# A fitted model's guesses for materials that may not exist (not calculations)

| Compound | Space group | Method | Static εr |
|---|---|---|---|
| ZnZrRb2Ge2O7 | I-4, tetragonal | ML-DFT-HSE06 | 9 |
| ordered Ba0.5Sr0.5Nd2O4 | Pmc21, orthorhombic | ML-DFT-r2SCAN | 24 |
| Cu3Ce3Sb4 | I-43d, cubic | ML-DFT-r2SCAN | 30 |
| YNaK2Br6 | P-1, triclinic | ML-r2SCAN and r2SCAN+rVV10 | 6.5 |
| InCdAgSe3 | Cm, monoclinic | ML-r2SCAN and r2SCAN+rVV10 | 11 |
| CH4In3O7 | P-1, triclinic | ML-r2SCAN+U+rVV10 and HSE06 | 8 |
| LuCO3 | R-3c, rhombohedral | ML-DFT-r2SCAN | 11 |
| PbTeO3 (lead tellurite) | Pnma, orthorhombic | ML-r2SCAN+U and HSE06 | 32 |
| Mg4OF6 | P42/nmc | ML-r2SCAN+U and HSE06 | 6.2 |
| Li15Al2Ga3S15 | Imm2 | ML-DFT-r2SCAN | 8 |
| InNd3O6 | Pnnm, orthorhombic | ML-DFT-r2SCAN | 19 |
| Ba2CVO6 | P-1, triclinic | ML-r2SCAN+U and HSE06 | 15 |